ML estimates for known or invented materials

Formula; Symmetry; Case; Functional; Remark; Result
MgPt7Si2; I4/mmm; -; ML-r2SCAN+rVV10; -; plasma energy 4.49 eV
RaSr₇Al₁₂O₂₄Se₂; R3m, No. 160; (11-20) slab; ML-DFT-r2SCAN; -; ionisation energy 3.74 eV
AlV/HfO₂; -; -; ML-DFT-r2SCAN; a learned potential made the glass; work of adhesion Wad for rigid separation 2.05 J/m^2
magnesium thioindate (MgIn₂S₄); Fd-3m, No. 227; (311) slab; ML-DFT-r2SCAN; -; surface energy per unit area 0.61 J/m^2
W(100)/monolayer antimonene junction; -; -; ML-r2SCAN+rVV10; -; work of adhesion W_adh for rigid separation 4.59 J/m^2
strontium orthogermanate (Sr₂GeO₄); Pnma, No. 62; La substitutional on Sr; ML-DFT-HSE06; further charges may be stable; (+/0) CTL above the VBM 4.92 eV
melt-quenched amorphous Nb–Ga–Hf–O (14.4 at.% Nb, 10.8 at.% Ga, 7.5 at.% Hf and 67.3 at.% O); -; -; ML-r2SCAN with HSE06's shift; "a learned potential made the glass; this method failed a lab check"; predicted Tauc gap energy ET 4.36 eV
Cu₃Ge(001)/Li(100) stack; -; -; ML-r2SCAN+rVV10; this method failed a lab check; W_sep 1.91 J/m^2
In₀.₁₈₇₅Ga₀.₈₁₂₅N/In₀.₂₅Al₀.₄₃₇₅Ga₀.₃₁₂₅N grown on Al₀.₅₄Ga₀.₄₆N(10−10); -; -; ML-HSE06 + SOC; this method failed a lab check; CBM of In₀.₂₅Al₀.₄₃₇₅Ga₀.₃₁₂₅N relative to In₀.₁₈₇₅Ga₀.₈₁₂₅N 0.28 eV
Pnma LaGaO3(001) on P-3m1 CaMg2N2(0001); -; -; ML-r2SCAN+rVV10; this method failed a lab check; W_sep 1.14 J/m^2
Li₄NiSn₄O₁₂; P2₁, No. 4; -; ML-DFT-r2SCAN; -; shear modulus 64 GPa
MnAlAsSe; Pmn2₁, No. 31; (010) slab; an ML model of the study of adsorption in HSE06+D4 (starting from r2SCAN's structures); -; ΔE_ads of O (HSE06-D4) 1.05 eV